Surrogate-model predictions

At the ML-estimated r²SCAN+rVV10 level, P-3m1 Ag2F(10-10) on P4mm BaTiO3(100) (remark: this method failed a lab check: work of separation) shows a work of separation of 1.39 J/m².
At the ML-estimated r²SCAN+rVV10 level, Fd-3m LiGa(111) on Pnma TlAgTe(001) (remark: this method failed a lab check: work of separation) shows a work of separation of 0.89 J/m².
At the ML-estimated r²SCAN+rVV10 level, cubic HfRu (100) grown on trigonal Se (10-10) (remark: this method failed a lab check: work of separation) shows a work of separation of 4.53 J/m².
According to ML-estimated r²SCAN+rVV10, monoclinic TaSb2 (10-1) grown on cubic HoMg (100) has a work of separation of 2.48 J/m².
According to ML-estimated r²SCAN+rVV10, cubic BaMoO3 (100) grown on orthorhombic ZrPtGe (001) has a work of separation of 1.97 J/m².
At the ML-estimated r²SCAN+rVV10 level, cubic Na2Se (111) grown on orthorhombic Zn2PN3 (100) shows a work of separation of 0.69 J/m².
According to ML-estimated r²SCAN+rVV10, rhombohedral BaB2O4 (11-20) grown on monoclinic AlNbO4 (001) has a work of separation of 0.69 J/m².
At the ML-estimated r²SCAN+rVV10 level, cubic YZn (100) grown on cubic LiF (100) (remark: this method failed a lab check: work of separation) shows a work of separation of 0.43 J/m².
According to ML-estimated r²SCAN+rVV10, tetragonal PdHg (111) grown on cubic RuAl (110) has a work of separation of 2.92 J/m².
At the ML-estimated r²SCAN+rVV10 level, cubic LaPt2 (111) grown on monoclinic Pd7Se2 (100) shows a work of separation of 3.56 J/m².
At the ML-estimated r²SCAN+rVV10 level, orthorhombic Pt2Ge3 (100) grown on orthorhombic ZrTe5 (010) shows a work of separation of 0.82 J/m².
According to ML-estimated r²SCAN+rVV10, Pnma GeSe(100) on I4/mmm BaO2(001) has a work of separation of 0.43 J/m².
At the ML-estimated r²SCAN+rVV10 level, tetragonal Sn (110) grown on hexagonal YCu5 (10-10) shows a work of separation of 2.31 J/m².
According to ML-estimated r²SCAN+rVV10, tetragonal WSi2 (101) grown on orthorhombic As2O5 (110) (remark: this method failed a lab check: work of separation) has a work of separation of 2.9 J/m².
According to ML-estimated r²SCAN+rVV10, tetragonal Pt2Si (100) grown on cubic ZnRh2O4 (100) (remark: this method failed a lab check: work of separation) has a work of separation of 2.15 J/m².
At the ML-estimated r²SCAN+rVV10 level, hexagonal Er (0001) grown on TaN (10-11) [P-62m] shows a work of separation of 3.72 J/m².
At the ML-estimated r²SCAN+rVV10 level, cubic BP (100) grown on tetragonal Cu2CdGeTe4 (001) shows a work of separation of 1.99 J/m².
At the ML-estimated r²SCAN+rVV10 level, cubic HoHg (111) grown on orthorhombic MoP2 (111) shows a work of separation of 2.68 J/m².
At the ML-estimated r²SCAN+rVV10 level, P-6m2 TaN(10-10) on C2/c Y2GeO5(10-1) (remark: this method failed a lab check: work of separation) shows a work of separation of 1.06 J/m².
According to ML-estimated r²SCAN+rVV10, TaN (10-10) [P-6m2] grown on cubic CsPbBr3 (110) (remark: this method failed a lab check: work of separation) has a work of separation of 0.4 J/m².
According to ML-estimated r²SCAN+rVV10, Na(110) on LiF(110) (rock salt structure) (remark: this method failed a lab check: a work of adhesion's change between two substrates) has a work of separation of 0.37 J/m².
At the ML-estimated r²SCAN+rVV10 level, orthorhombic Nb2B3 (010) grown on cubic LuPd (100) shows a work of separation of 3.43 J/m².
At the ML-estimated r²SCAN+rVV10 level, hexagonal Zn (0001) grown on trigonal SrMg2As2 (0001) (remark: this method failed a lab check: work of separation) shows a work of separation of 1.12 J/m².
At the ML-estimated r²SCAN+rVV10 level, rhombohedral Ti2O3 (01-12) grown on cubic GaP (110) (remark: this method failed a lab check: work of separation) shows a work of separation of 0.78 J/m².
According to ML-estimated r²SCAN+rVV10, Fm-3m HoS(100) on Fd-3m PrMg2(100) has a work of separation of 1.27 J/m².
At the ML-estimated r²SCAN+rVV10 level, orthorhombic Zr2Se (010) grown on cubic NiMnSb (111) shows a work of separation of 2.75 J/m².
According to ML-estimated r²SCAN+rVV10, orthorhombic InOF (101) grown on orthorhombic LaInO3 (001) has a work of separation of 1.92 J/m².
At the ML-estimated r²SCAN+rVV10 level, TiSi2 (010) [Cmcm] grown on tetragonal MnPt (001) shows a work of separation of 3.47 J/m².
According to ML-estimated r²SCAN+rVV10, cubic CoAl (110) grown on orthorhombic LaGaO3 (001) (remark: this method failed a lab check: work of separation) has a work of separation of 1.48 J/m².
At the ML-estimated r²SCAN+rVV10 level, orthorhombic NiGe (101) grown on cubic Co2FeAl (111) shows a work of separation of 4.22 J/m².
At the ML-estimated r²SCAN+rVV10 level, Cmcm ZrSi(111) on Im-3m Ta(111) shows a work of separation of 3.47 J/m².
At the ML-estimated r²SCAN+rVV10 level, monoclinic CoGe (100) grown on hexagonal K3Sb (10-11) (remark: this method failed a lab check: work of separation) shows a work of separation of 0.93 J/m².